Surrogate-model predictions

According to ML-predicted r²SCAN+rVV10, R-3m Bi(01-15) on P63/mmc BN(0001) (remark: this method failed a lab check: work of separation) has an interface separation energy of 0.3 J m-2.
According to ML-predicted r²SCAN+rVV10, a Fd3̄m ScNi₂(110)/Fm3̄m Na₂Se(110) stack (remark: this method failed a lab check: work of separation) has an interface separation energy of 1.4 J m-2.
At the ML-predicted r²SCAN+rVV10 level, a C2/m TaTe₂(201̄)/Pm3̄m ZrIr₃(111) stack shows an interface separation energy of 1.7 J m-2.
At the ML-predicted r²SCAN+rVV10 level, a Pnma SrNbO₃(101)/Cmcm TiSi₂(010) stack shows an interface separation energy of 2.7 J m-2.
According to ML-predicted r²SCAN+rVV10, a P3̄m1 TiSe₂(0001)/Pnma Sr₂Ge(010) stack (remark: this method failed a lab check: work of separation) has an interface separation energy of 1.3 J m-2.
At the ML-predicted r²SCAN+rVV10 level, Pm-3m SmRh(111) on R-3 MnTiO3(0001) (remark: this method failed a lab check: work of separation) shows an interface separation energy of 2.7 J m-2.
According to ML-predicted r²SCAN+rVV10, a P6₃/mcm Hf₅Ge₃(101̄0)/Cmcm ScSi(010) stack has an interface separation energy of 2.9 J m-2.
According to ML-predicted r²SCAN+rVV10, P6/mmm LaCu2(10-11) on Pm-3m CoGa(110) has an interface separation energy of 2.7 J m-2.
At the ML-predicted r²SCAN+rVV10 level, Fm-3m Co2FeGa(111) on Fm-3m ScSb(100) shows an interface separation energy of 2.6 J m-2.
At the ML-predicted r²SCAN+rVV10 level, an I4/mcm Fe₂B(101)/R3̄m Bi₂Se₃(0001) stack (remark: this method failed a lab check: work of separation) shows an interface separation energy of 1.2 J m-2.
At the ML-predicted r²SCAN+rVV10 level, a Fm3̄m Pt(100)/R3c ZnSnO₃(112̄0) stack (remark: this method failed a lab check: work of separation) shows an interface separation energy of 1.9 J m-2.
At the ML-predicted r²SCAN+rVV10 level, a Fm3̄m NbN(100)/P4₂/mnm TaO₂(100) stack shows an interface separation energy of 1.3 J m-2.
According to ML-predicted r²SCAN+rVV10, an I4̄2d ZnSnP₂(110)/Fm3̄m PbTe(110) stack has an interface separation energy of 0.6 J m-2.
At the ML-predicted r²SCAN+rVV10 level, an Im3̄m V(100)/Fddd SrN₆(001) stack (remark: this method failed a lab check: work of separation) shows an interface separation energy of 4 J m-2.
At the ML-predicted r²SCAN+rVV10 level, a R3̄m CuCrO₂(11̄02)/F4̄3m ZrCoBi(100) stack shows an interface separation energy of 1.6 J m-2.
At the ML-predicted r²SCAN+rVV10 level, a Pm3̄n Mo₃Si(111)/P6₃/mmc Ho(0001) stack shows an interface separation energy of 3.8 J m-2.